Machine-learning estimates, not calculations

| Compound | Symmetry | System | Theory | Result |
|---|---|---|---|---|
| alpha-aluminium oxide | - | pair made of Mn in an interstitial position and Cl in an interstitial position | estimated HSE06 | pair binding energy for (Cl_i–Mn_i)[0] from Cl_i[−] + Mn_i[+] (isolated defects minus complex) 1.41 eV |
| β-gallia | - | pair made of Na in an interstitial position and a Ge atom occupying a Ga lattice site | ML-predicted HSE06 | pair binding energy for (Ge_Ga–Na_i)[2+] from Ge_Ga[+] + Na_i[+] (isolated defects minus complex) -0.37 eV |
| monoclinic hafnium zirconate (HfZrO4) | Pc | pair made of N in an interstitial position and a La atom occupying a Hf lattice site, an ordered alloy | ML-predicted HSE06 | pair binding energy for Fermi level at the host's own trapped hole's level (isolated defects minus complex) -0.38 eV |
| wurtzite ZnO | P63mc | As on Zn's site next to Mg on Zn's site | ML-predicted HSE06 | pair binding energy for EF at the CBM (isolated defects minus complex) 0.07 eV |
| wurtzite aluminium nitride | - | pair made of a Mn atom occupying an Al lattice site and a Br atom occupying a N lattice site | estimated HSE06 | pair binding energy for (Br_N–Mn_Al)[3+] from Br_N[2+] + Mn_Al[+] (isolated defects minus complex) -0.62 eV |
| zinc-blende cadmium(II) telluride | - | pair made of an In atom occupying a Cd lattice site and a F atom occupying a Te lattice site | ML-predicted HSE06 | pair binding energy for neutral defects (isolated defects minus complex) 0.85 eV |
| orthorhombic hafnium dioxide (HfO2) | Pca2_1 | pair made of a Ta atom occupying a Hf lattice site and a Nb atom occupying a Hf lattice site | ML-predicted HSE06 | pair binding energy for (Nb_Hf–Ta_Hf)[4−] from Nb_Hf[−] + Ta_Hf[3−] (isolated defects minus complex) 0.04 eV |
| zinc-blende SiGe | - | pair made of Be in an interstitial position and a B atom occupying a Ge lattice site, an ordered alloy | ML-HSE06 | pair binding energy for (B_Ge–Be_i)[−] from B_Ge[−] + Be_i[0] (isolated defects minus complex) 0.32 eV |
| c-boron nitride | - | pair made of a Si atom occupying a N lattice site and a C atom occupying a B lattice site | ML-predicted HSE06 | pair binding energy for (C_B–Si_N)[0] from C_B[+] + Si_N[−] (isolated defects minus complex) 2.32 eV |
| B1 magnesium monoxide | - | pair made of C in an interstitial position and a F atom occupying an O lattice site | estimated HSE06 | pair binding energy for EF at the VBM (isolated defects minus complex) -1.81 eV |
| 4H-carborundum | P6_3mc | pair made of a Zn atom occupying a C lattice site and a Mg atom occupying a Si lattice site | ML-HSE06 | pair binding energy for EF at the VBM (isolated defects minus complex) 2.04 eV |
| β-trisilicon tetranitride | - | pair made of C in an interstitial position and a C atom occupying a N lattice site | ML-estimated HSE06 | pair binding energy for (C_N–C_i)[−] from C_N[−] + C_i[0] (isolated defects minus complex) 1.42 eV |
| zinc-blende ZnS | F-43m | In on Zn's site next to interstitial Ni | ML-predicted HSE06 | pair binding energy for (In_Zn–Ni_i)[3+] from In_Zn[+] + Ni_i[2+] (isolated defects minus complex) -1 eV |
| diamond-cubic germanium | Fd-3m | pair made of Mn in an interstitial position and a substitutional Sn impurity | ML-predicted HSE06 | pair binding energy for (Sn_Ge–Mn_i)[2+] from Sn_Ge[0] + Mn_i[2+] (isolated defects minus complex) 0.07 eV |
| rutile tin(IV) oxide | P4_2/mnm | pair made of an Y atom occupying a Sn lattice site and a Sb atom occupying a Sn lattice site | ML-HSE06 | pair binding energy for (Sb_Sn–Y_Sn)[+] from Sb_Sn[+] + Y_Sn[0] (isolated defects minus complex) 0.27 eV |
| zinc-blende indium monophosphide | - | pair made of a Lu atom occupying an In lattice site and an I atom occupying a P lattice site | estimated HSE06 | pair binding energy for (I_P–Lu_In)[0] from I_P[0] + Lu_In[0] (isolated defects minus complex) 0.17 eV |